Surrogate-model predictions for known or invented materials (not first-principles results)

Sc₂GeO [Cmcm, #63] | ML-r²SCAN | compression modulus 114 GPa
Y2CClF [P21/m] | ML-r2SCAN+rVV10 | compression modulus 61 GPa